{"formula": "Rb5OAtF2", "sg": "#71", "xc": "ML-r2SCAN+rVV10 shifted to the HSE06 gap", "predicted onset above band gap [eV]": 0.535}
{"formula": "Sr3Er2O5Cl2", "sg": "#139", "xc": "ML-r2SCAN shifted to the HSE06 gap", "remark": "4f levels left out", "predicted onset above band gap [eV]": 0.639}
{"formula": "hafnium magnesium zinc oxide (Hf2Mg3Zn3O10)", "sg": "#140", "xc": "ML-r2SCAN shifted to the HSE06 gap", "predicted onset above band gap [eV]": 0.450}
{"formula": "SrIF", "sg": "P4/nmm", "xc": "ML-r2SCAN shifted to the HSE06 gap with spin–orbit coupling", "predicted onset above band gap [eV]": 0.294}
{"formula": "terbium yttrium hafnium oxide (Tb2Y2Hf3O12)", "sg": "#15", "xc": "ML-r2SCAN shifted to the HSE06 gap", "remark": "4f levels left out", "predicted onset above band gap [eV]": 0.383}
{"formula": "Cd7O2(PO6)(PO4)", "sg": "#74", "xc": "ML-r2SCAN shifted to the HSE06 gap", "predicted onset above band gap [eV]": 1.167}
{"formula": "Co2Bi3V(PO4)6", "sg": "P1", "xc": "ML-r2SCAN+U shifted to the HSE06 gap", "predicted onset above band gap [eV]": 0.103}
{"formula": "magnesium gold fluoride (MgAuF5)", "sg": "#19", "xc": "ML-r2SCAN+U shifted to the HSE06 gap", "predicted onset above band gap [eV]": 0.120}